These calculated values have been blurred a little, so none is exact.

According to approximate DFT (r2SCAN), the binding energy Eb (isolated defects minus complex) for (Ga_Si-Na_i)⁰ from Ga_Si⁻¹ + Na_i⁺¹ for Ga on Si's site next to interstitial Na in diamond cubic Si (Fd-3m) equals about 0.5 eV.
Note that the approximate hybrid DFT (HSE06) binding energy Eb (isolated defects minus complex) for neutral pair from neutral constituents for the silicon–lithium complex (Si_Hf–Li_i) in m-hafnium oxide is about 2.0 eV.
Estimated lowest energy found at a separation of 4.8 Å relative to the nearest-neighbor pair (charge state -1) for an oxygen–scandium divacancy (V_O–V_Sc) in cubic scandium oxide (approximate DFT (r2SCAN)): about 0.71 eV.
For P4/nmm PrOI(001) on top of Pa-3 RuTe2(100) (remark: 4f levels left out), the VBO (PrOI relative to RuTe2) at the approximate r2SCAN+rVV10 with HSE06 band edges level of theory is -0.84 eV.
The approximate r2SCAN+rVV10 with HSE06 band edges CBO (Tm2O2S relative to Si2N2O) for P-3m1 Tm2O2S(01-11) on top of Cmc21 Si2N2O(110) (remark: 4f levels left out) is -2.62 eV.
At the approximate DFT (r2SCAN) level, the upper limit of the migration energy for three-dimensional diffusion for Br_i migration in α-quartz silica (q = -1) (remark: The lowest form's or the saddle's largest moves, in the smaller cell and then in HSE06, add up to over 0.8 Å, so HSE06's value is less sure) is about 1.33 eV.
As for the titanium–vacancy complex (Ti_Hf–V_Hf) in o-hafnium oxide (Pca21) (remark: the host may rearrange around Ti_Hf–v_Hf(-1); Ti_Hf–v_Hf can rearrange into a lower defect; the host may rearrange around v_Hf(-1); v_Hf can rearrange into a lower defect), the binding energy Eb (isolated defects minus complex) for (Ti_Hf-V_Hf)⁻¹ from Ti_Hf⁰ + V_Hf⁻¹ with approximate PBE0 comes out at about 0.74 eV.
The approximate r2SCAN+rVV10 with HSE06 band edges number for the VBO (arsenene relative to PtTeS) of PtTeS on arsenene (remark: this method failed a lab check: barrier for holes) is 0.56 eV.
Note that the approximate hybrid DFT (HSE06) binding energy Eb (isolated defects minus complex) for neutral pair from neutral constituents for the hafnium–zinc complex (Hf_Al–Zn_Al) in wurtzite aluminum nitride (P63mc) is 4.61 eV.
Based on approximate HSE06 + spin-orbit coupling, the change in n-type Schottky barrier height for the a-Ti0.62(Si,Ge)0.38/Si0.5Ge0.5 junction (sample 4) with one Ge atom of the amorphous film (site 6, next to 7 Ti and 2 Si) replaced by P is estimated at 0.04 eV.
System: the GaSb/Hg0.1875Cd0.8125Se interface, pseudomorphic on Hg0.1875Cd0.8125Se(110); functional: approximate HSE06 + spin-orbit coupling; VBO (GaSb relative to Hg0.1875Cd0.8125Se): about 1.39 eV.
The approximate DFT (r2SCAN) data give the solute-vacancy binding energy (positive when binding is favorable) for Ti migration by the vacancy mechanism in Au (Fm-3m, fcc, on Au's site, paired with a vacancy of Au) as about 0.0 eV.
Within approximate r2SCAN+rVV10 with HSE06 band edges, the CBO (InSe relative to HfNBr) for InSe on HfNBr comes to about 0.32 eV.
The approximate r2SCAN (Ansatz, on VASP's structure, k points: 4) value of the segregation energy relative to the bulk for P_Si at the a-Ni0.50Si0.50/Si contact (plane 2, site 1, 4 Si neighbours, sample 3) is -0.95 eV.
System: the selenium–oxygen complex (Se_Si–O_i) in diamond cubic silicon (Fd-3m); functional: approximate DFT (r2SCAN); (+1/0) CTL above the VBM: 0.3 eV.
The binding energy Eb (isolated defects minus complex) for Fermi energy at mid-gap for Ge on Al's site next to S on N's site in wurtzite AlN (P63mc), according to approximate hybrid DFT (HSE06), is about -0.10 eV.
Property: VBO (Sb2S3 relative to ScF3); system: Pnma Sb2S3(100) on Pm-3m ScF3(100); approximate r2SCAN+rVV10 with HSE06 band edges value: about 5.80 eV.
For the Al0.9375Ga0.0625Sb/GaP0.0625Sb0.9375 interface, pseudomorphic on InAs(001), the VBO (Al0.9375Ga0.0625Sb relative to GaP0.0625Sb0.9375) expected from approximate HSE06 + spin-orbit coupling is about -0.4 eV.
